Crystal; Space group; Method; B_0 [GPa]
Ca6Y3Hf8N16; P3m1; ML-r2SCAN; 182
Co3Ga2; R-3m; ML-r2SCAN; 158
La2AlS; Cmcm; ML-r2SCAN; 63
Sm2Zn9Al3; C2/c; ML-r2SCAN; 89
BaAl2PbTe4; Pmmm; ML-r²SCAN+rVV10; 32
Ni21Se40; P1; ML-r²SCAN+U; 57
Nb10Ge2PtC3; I4/m; ML-r2SCAN; 217
VWSi2; P-3m1; ML-r2SCAN; 204
Ba2Cu8Se; Amm2; ML-r2SCAN; 63
Ba5NiAg; C2/c; ML-r2SCAN; 12
Ta3Ni5Sb5; C2; ML-r²SCAN+rVV10; 133
SrMgTe2; Fd-3m; ML-r²SCAN+rVV10; 41